Estimates for ideal, clean interfaces

According to ML-estimated r²SCAN+rVV10, Ti(0001) in contact with YAlO3(001) (orthorhombic perovskite type) (remark: this method failed a lab check: a work of adhesion's change between two substrates) has a work of separation of 2.55 J/m². According to ML-estimated r²SCAN+rVV10, Rb2Te(111) on a BaI2(001) substrate has a work of separation of 0.27 J/m². According to ML-estimated r²SCAN+rVV10, AlTi4N3(0001) on a monoclinic Ga2O3(100) substrate (remark: this method failed a lab check: work of separation) has a work of separation of 2.58 J/m². At the ML-estimated r²SCAN+rVV10 level, IrGe(011) on a Li2Se(111) substrate (remark: this method failed a lab check: work of separation) shows a work of separation of 0.86 J/m². At the ML-estimated r²SCAN+rVV10 level, Pd3Te2(010) on a Rb2Se(110) substrate (remark: this method failed a lab check: work of separation) shows a work of separation of 0.78 J/m². According to ML-estimated r²SCAN+rVV10, Ti2N(110) on a Nb2GaC(0001) substrate has a work of separation of 3.93 J/m². At the ML-estimated r²SCAN+rVV10 level, P63/mmc Re(0001) on F-43m Li2AgSb(110) (remark: this method failed a lab check: work of separation) shows a work of separation of 2.21 J/m². According to ML-estimated r²SCAN+rVV10, Zn(0001) on NaTaO3(120) (orthorhombic perovskite structure) (remark: this method failed a lab check: a work of adhesion's change between two substrates) has a work of separation of 0.4 J/m².